InZn3Mg3 (P63/m); ML-r2SCAN; plasma frequency 6.25 eV